- ZrCdF4 (I4/mcm), at 300 K: ML-r²SCAN lattice thermal diffusivity 1.05 mm²/s
- Ba2Sn4Ge2MoS13 (P-1, #2), absolute temperature 300 K: ML-r2SCAN+rVV10 lattice thermal diffusivity 0.50 mm²/s